# Estimates from a network trained on simulations (not first-principles results)

## Ca1 In2 Ti1 (space group Fm-3m)
ML-r2SCAN results
interband ε2 at 5 eV: 7.4

## B1 Ni4 Tb1 (space group P6/mmm)
ML-r2SCAN results
interband ε2 at 5 eV: 6.6

## Ga4 Pd1 Rh2 Sc1 (space group R-3m)
ML-r2SCAN results
interband ε2 at 5 eV: 8.1

## Ba2 Mg1 Pt6 Ru3 Zn3 (space group Amm2)
ML-r2SCAN results
interband ε2 at 5 eV: 5.9